Approximate values from a learned model for possibly hypothetical materials:

Crystal, Space group, Case, Theory, Remark, Result
lead titanate (PbTiO3), "I4/m, No. 87", "antisite Pb on the Ti sublattice, in the growth environment that most promotes this defect", ML-r2SCAN with HSE06 band edges, further charges may be stable, defect formation energy E^f for a mid-gap Fermi level 1.15 eV
Cs2S4Zn3, "Ibam, No. 72", Ru-on-Zn substitution, "an ML model of the study of a defect (r2SCAN, against HSE06's band edges, with one trapped carrier's self-interaction removed)", further charges may be stable, defect formation energy at mid-gap under the most favorable growth conditions 1.21 eV
Lu2O11Ti4, "C2/c, No. 15", "Ge-on-O substitution, in the growth environment that most promotes this defect", ML-r2SCAN with HSE06 band edges, further charges may be stable, defect formation energy E^f for a mid-gap Fermi level 1.30 eV
Al4As8SiSnZn2, "I-42m, No. 121", Se interstitial defect, "an ML model of the study of a defect (r2SCAN+rVV10, against HSE06's band edges)", further charges may be stable, defect formation energy at mid-gap under the most favorable growth conditions 3.09 eV
As2MgSn, "I-42d, No. 122", "Te interstitial defect, in the growth environment that most promotes this defect", ML-r2SCAN+rVV10 with HSE06 band edges, further charges may be stable, defect formation energy E^f for a mid-gap Fermi level 2.74 eV
Ca2O6SbSc, "P21/c, No. 14", "H interstitial defect, in the growth environment that most promotes this defect", ML-r2SCAN with HSE06 band edges, further charges may be stable, defect formation energy E^f for a mid-gap Fermi level 1.05 eV
silver thiophosphate (Ag3PS4), "Pmn21, No. 31", "vacancy on the Ag sublattice, in the growth environment that most promotes this defect", ML-r2SCAN with HSE06 band edges, further charges may be stable, defect formation energy E^f for a mid-gap Fermi level -0.24 eV
Sr3Al2As4, C2/c, "C on As's site, in the growth that favours it most", ML-r2SCAN+rVV10 with HSE06 band edges, further charges may be stable, defect formation energy E^f for a mid-gap Fermi level 1.77 eV
Ca4MgTe5, "R3m, No. 160", "Al-on-Ca substitution, in the growth environment that most promotes this defect", ML-r2SCAN+rVV10 with HSE06 band edges, further charges may be stable, defect formation energy E^f for a mid-gap Fermi level 0.60 eV
cesium orthoborate (Cs3BO3), "P21/c, No. 14", "vacancy on the O sublattice, in the growth environment that most promotes this defect", ML-r2SCAN with HSE06 band edges, further charges may be stable, defect formation energy E^f for a mid-gap Fermi level 0.75 eV
B2O7Si2, "C2/c, No. 15", F-on-O substitution, "an ML model of the study of a defect (r2SCAN, against HSE06's band edges)", further charges may be stable, defect formation energy at mid-gap under the most favorable growth conditions 1.29 eV
Ba2N3V, "C2/c, No. 15", "Fe-on-vanadium substitution, in the growth environment that most promotes this defect", ML-r2SCAN with HSE06 band edges, further charges may be stable, defect formation energy E^f for a mid-gap Fermi level 0.81 eV